Surrogate-model predictions

ML-r²SCAN run on SiC (P63mc), Ru_i migration, 4H, q = +1 finished: migration barrier = 1.98 eV